Approximate values from a learned model for possibly hypothetical materials (not simulated directly)

Q: What does ML-r²SCAN with HSE06 band edges give for a nitrogen dopant on an oxygen site in barite (BaSO₄) (in the growth environment that most promotes this defect) (remark: further charges may be stable)?
A: The energy of defect formation with the Fermi level at the gap centre is 2.45 eV.

Q: What does ML-r2SCAN give for RuY₂Si [Amm2]?
A: The bulk elastic modulus is 87 GPa.